Estimates, from a fitted model

# ML-estimated volume per atom [Å³]; ML-estimated CTE [ppm/K]
Na1 Ru1 Sb4 [I4/mcm] 25.3, 19.1
EuK4S8Sb2 28.3, 20.9
F1 Na1 O3 Se1 14.43, 32.5
N4 O8 Rb2 S1 Ti3 15.27, 17.2
Li4 N6 O2 Sr3 12.03, 17.8
Ce4MgCo 27.4, 14.6
Al1 Ga2 17.98, 20.4
S4 Sr1 Tl1 V1 25.1, 17.9